Estimates, from a fitted model

For each compound: ML-estimated elastic constant C44 [GPa]; ML-estimated highest phonon frequency [cm⁻¹]; ML-estimated heat of formation [eV/atom]; ML-estimated average atomic volume [Å³]; ML-estimated coefficient of thermal conductivity [W/(m K)]
Ba1.54Tb0.46CoO4: 40.0 730 -2.51 15.38 1.7
PdScCa: 24.5 231 -0.62 23.8 27
K2SBr6: 9.4 315 -0.91 30.6 0.71
Li2AgBiCl6 (space group Fm-3m): 9.6 327 -1.33 23.7 0.37
cubic Mg0.09Fe0.91O (space group Fm-3m, cubic): 56 517 -1.59 10.18 4.4
FeLiBa2O3S: 34.9 668 -2.35 17.52 2.6
Ag2TeO4: 15.7 731 -0.75 14.01 1.5
C0.98V0.02: 186 1439 0.02 7.23 440
NdZnCl5: 14.7 301 -2.16 24.7 0.77
Ti3N8: 66 1220 -0.72 10.15 10
SmGeAu: 53 186 -0.83 21.2 2.1
Zn0.555Co0.185Fe0.18Mg0.08Al2O4: 136 810 -3.02 9.59 6.8
Ta0.8Nb0.2: 69 193 -0.03 18.03 49
CaF3Na: 27.1 416 -3.72 13.81 3.7
cubic O0.99P0.01 (space group Fd-3m, cubic): 2.95 1773 0.10 14.69 2.5
Ni2DyB2O: 81 829 -1.19 10.78 20